Estimates, from a fitted model

ML-estimated band gap [electron volts]:
terbium gadolinium selenide Tb1.9Gd0.1Se3, 1.68
copper silver mercury iodide Cu0.2Ag1.8HgI4, 2.17
thulium potassium lithium chloride TmK2LiCl6, 7.12
zinc manganese telluride Zn0.85Mn0.15Te (F-43m, #216), 2.30
K4NaC3N3O4, 4.89
potassium indium silver selenide KIn16Ag3Se26, 1.28
CaH5PbBr3N2, 3.33
SnBaS3, 1.69
europium sulfide EuS3, 1.52
Dy2Co2Se2O3, 1.39
H11Mn2Rb7, 3.57
Nb4VZn4Sb4S19, 1.28
FeBi(SO3)3, 2.61
FeSb(SO3)3, 2.76
Eu3Ag2Si2Se8, 2.17
NbGaS4, 1.95
MgBaSnSe4, 2.14
CeP4O12, 4.13
KSb0.6S1.4, 2.24
SmAlSe3, 2.06
NbCoNO2, 1.54
CsCdAs, 0.54
silver lithium bismuth sulfide Ag0.2Li0.8BiS2, 0.90
potassium cesium lanthanum telluride K0.92Cs0.08LaTe2, 2.51
Rb3Tb2B0.03Dy0.97Te6, 2.07
CdGaSbS (R3m, #160), 1.10
silver samarium sulfide AgSmS2, 2.17
lanthanum chromium oxide La2CrO4, 1.75
scandium molybdenum oxide Sc2MoO6, 3.30
K3Se11SiZr2, 1.87
Li4.37Ga0.89Si0.0024Ge0.2376Se4, 2.76
tin strontium selenide Sn0.7Sr0.3Se, 1.03